Compound; Space group; Case; Functional; Remark; Result
Ag8InSc2Mg; P-3m1; -; ML-r2SCAN; -; plasma frequency 4.31 eV
Ni2InTe; Pbcm; -; ML-r2SCAN; -; enthalpy of formation -0.21 eV atom⁻¹
LaCuGe3; I4mm; -; ML-r2SCAN; -; estimated band gap 0.00 eV
Ga2SnTe4; I4; -; ML-r2SCAN+rVV10; -; G 16.0 GPa
PtNa; P6_3/mmc; (10-11) face; ML-r2SCAN; -; vacuum work function 3.04 eV
Ba3Si2As4; C2/c; -; ML-r2SCAN+rVV10; -; αV/3 at room temperature 12.4 ppm/°C
melt-quenched amorphous Hf0.63Zr0.25Si0.12O2; -; -; ML-r2SCAN with HSE06's shift; "a learned potential made the glass; this method failed a lab check"; estimated band gap energy by the Tauc method 5.38 eV
SnIn6Mg3Ge4C; P4/mmm; -; ML-r2SCAN; -; ρ(300 K) 38.0 μΩ cm